Machine-learning estimates, not calculations

{"formula": "film of Sr₃SnO(100) on MoP(10-10)", "xc": "ML-r²SCAN+rVV10", "W_sep [J m-2]": 2.2}
{"formula": "film of WS₂(0001) on B₆As(01-12)", "xc": "ML-r²SCAN+rVV10", "W_sep [J m-2]": 0.8}